Approximate values: calculated results with some random noise added.

System: In substituting for Ge or Si at the interface of Ge grown on Si0.25Ge0.75(001) (areal density 1.59 × 10¹⁴ cm⁻²) (remark: the alloy is an ordered stand-in); functional: approximate DFT-r2SCAN; relative energy E_rel on an interior Ge lattice site (main interface site taken as zero): about -0.01 eV.
Estimated energy for In-site substitution in the In0.5Ga0.5As interior with respect to the main interfacial site for Ga- or In-site Si at the In0.5Ga0.5As-on-InP(001) interface (areal density 1.43 × 10¹⁴ cm⁻²) (remark: another sort of site lies lower) (approximate DFT-r2SCAN): about -0.03 eV.
The table lists the approximate DFT-r2SCAN E_rel (Si site, Si0.75Ge0.25 atomic layer 2, main interface site = 0) for Mg replacing Ge or Si at the interface between Si0.75Ge0.25 and the Si(001) substrate (areal density 1.69 × 10¹⁴ cm⁻²) (remark: the alloy is an ordered stand-in) as about -0.03 eV.
The E_rel (P site, In0.5Al0.5P atomic layer 2, main interface site = 0) obtained with approximate DFT-r2SCAN for N replacing P at the interface between In0.5Al0.5P and the In0.5Ga0.5P(001) substrate (areal density 1.55 × 10¹⁴ cm⁻²) is about 0.05 eV.
The approximate DFT-HSE06 E_rel (substitutional, Ge atomic layer 2, main interface site = 0) for Ge on (110) Si with In substitution for either Ge or Si at the interface (areal density 1.59 × 10¹⁴ cm⁻²) is 0.06 eV.
Property: E_rel (Al site, Al0.25Ga0.75N atomic layer 2, main interface site = 0); system: Al- or Ga-site Si at the Al0.25Ga0.75N-on-GaN(0001) interface (areal density 2.85 × 10¹⁴ cm⁻²); approximate DFT-r2SCAN value: about -0.02 eV.
For the Ge/Si(110) heterojunction with Cu incorporated interstitially at the interface (areal density 1.59 × 10¹⁴ cm⁻²) (remark: another sort of site lies lower), approximate DFT-HSE06 gives the energy of the interstitial configuration in the interior of silicon, measured from the primary interface site as about -0.04 eV.
The relative energy E_rel on an interior Ge lattice site (main interface site taken as zero) obtained with approximate DFT-HSE06 for Se_Ge or Se_Si at the Si0.5Ge0.5/Ge(001) heterointerface (areal density 1.55 × 10¹⁴ cm⁻²) (remark: the alloy is an ordered stand-in) is about 0.2 eV.
System: Sn replacing Ge or Si at the interface between Si0.75Ge0.25 and the Si(110) substrate (areal density 1.19 × 10¹⁴ cm⁻²) (remark: the alloy is an ordered stand-in); functional: approximate DFT-HSE06; energy on the substitutional site in the first atomic layer of Si relative to the main interface site: about 0.0 eV.
What does approximate DFT-r2SCAN give for the relative energy (substituting for Ga in atomic layer 3 of GaN, vs. main interface site) of In in place of Al or Ga at the interface of AlN on GaN(0001) (2.85×10¹⁴ per cm²)? about 0.08 eV.
Modelling an interfacial Sc impurity occupying the Al, Ga or In site in the In0.5Al0.5As-on-In0.5Ga0.5As(001) heterostructure (areal density 1.44 × 10¹⁴ cm⁻²) with approximate DFT-r2SCAN, one finds that the energy on the Ga site in the eighth atomic layer of In0.5Ga0.5As relative to the main interface site is about -0.01 eV.
This section concerns the Ge/Si(001) heterojunction with Cu incorporated interstitially at the interface (areal density 1.69 × 10¹⁴ cm⁻²) (remark: another sort of site lies lower), whose energy of the interstitial configuration in the interior of germanium, measured from the primary interface site in approximate DFT-HSE06 is 0.37 eV.
If approximate DFT-r2SCAN is used for Mg in place of Ge or Si at the interface of Ge on Si0.25Ge0.75(001) (1.59×10¹⁴ per cm²) (remark: the alloy is an ordered stand-in), the resulting energy on the substitutional site in the first atomic layer of Ge relative to the main interface site is 0.00 eV.
